Estimated by a model fitted to DFT

| compound | method | remark | work of separation [J/m²] |
|---|---|---|---|
| α-V2C(110)/C15 ScNi2(100) | surrogate r2SCAN+rVV10 | - | 4.4 |
| orthorhombic ScSi(010)/cubic InP(111)A | surrogate r2SCAN+rVV10 | this method failed a lab check: work of separation | 1.6 |
| Zr(0001) on a Ta-terminated tungsten carbide-structured TaN(0001) substrate | surrogate r2SCAN+rVV10 | this method has passed no lab check, and failed one on pairs that react | 4.6 |
| Fd-3m TiW(100) [bcc (100)] on Pm-3m LuPd(110) | surrogate r2SCAN+rVV10 | - | 2.8 |
| Pm-3m TbHg(100) on R-3m RbNdO2(0001) | surrogate r2SCAN+rVV10 | this method failed a lab check: work of separation | 0.4 |
| V(110) on a LaScO3(100) substrate | surrogate r2SCAN+rVV10 | this method failed a lab check: a work of adhesion's change between two substrates | 2.5 |
| hexagonal Mg(0001)/tetragonal FePd(101) | surrogate r2SCAN+rVV10 | - | 2.8 |
| Pm-3m LaMg(110) on I41/amd YSi2(103) | surrogate r2SCAN+rVV10 | - | 2 |
| hexagonal VB2(10-11)/FeB-type ZrGe(110) | surrogate r2SCAN+rVV10 | - | 2.3 |
| hexagonal BaAg5(11-21)/hcp Lu(10-10) | surrogate r2SCAN+rVV10 | - | 2.2 |
| orthorhombic InS(100)/cubic InSb(110) | surrogate r2SCAN+rVV10 | - | 0.2 |
| P63/mmc Cr2AlC(0001) on P63/mmc NiSb(0001) | surrogate r2SCAN+rVV10 | - | 4.3 |
| rhombohedral PdCoO2(0001)/cubic TiCoSb(100) | surrogate r2SCAN+rVV10 | this method failed a lab check: work of separation | 3.8 |
| hexagonal Hf2S(0001)/zinc-blende ZnTe(111)A | surrogate r2SCAN+rVV10 | this method failed a lab check: work of separation | 2 |
| tetragonal Hf5Te4(100)/hexagonal NiSb(10-10) | surrogate r2SCAN+rVV10 | - | 1.3 |
| hexagonal TaB2(0001)/cubic CoCr2O4(111) | surrogate r2SCAN+rVV10 | this method failed a lab check: work of separation | 2.8 |
| rock-salt TbAs(100)/hexagonal InGaO3(0001) | surrogate r2SCAN+rVV10 | this method failed a lab check: work of separation | 1.2 |
| marcasite-type NiSb2(010)/scheelite CaWO4(001) | surrogate r2SCAN+rVV10 | this method failed a lab check: work of separation | 0.3 |
| rhombohedral TlBiTe2(0001)/cubic AlP(111)A | surrogate r2SCAN+rVV10 | - | 0.3 |
| cubic ZrIr3(110)/cubic SrTiO3(100) | surrogate r2SCAN+rVV10 | this method failed a lab check: work of separation | 2.2 |
| cubic HfW2(100)/cubic Mo3Si(100) | surrogate r2SCAN+rVV10 | - | 5.5 |
| Ni(111) on a MgAl2O4(001) substrate | surrogate r2SCAN+rVV10 | this method failed a lab check: a work of adhesion's change between two substrates | 1.1 |
| Pt(111) on a TaC(110) substrate | surrogate r2SCAN+rVV10 | this method has passed no lab check, and failed one on pairs that react | 5.3 |
| I4/mmm In(101) on Fm-3m NaBr(100) | surrogate r2SCAN+rVV10 | this method failed a lab check: work of separation | 0.3 |